Machine-learning estimates, not calculations

crystal & method & remark & ideal work of separation (W_sep) [J/m²] \\
\hline
Fm-3m ZrN(100) on Pm-3m MgAg(110) & ML-estimated r²SCAN+rVV10 & - & 1.63 \\
ZrTe2(0001)/PrHg(111) junction & ML-estimated r²SCAN+rVV10 & - & 1.41 \\
Ti5Se4(110)/Ba2ZnAs2(010) junction & ML-estimated r²SCAN+rVV10 & this method failed a lab check: work of separation & 0.69 \\
Pa-3 RuS2(100) on Fd-3m La2Sn2O7(100) & ML-estimated r²SCAN+rVV10 & - & 1.19 \\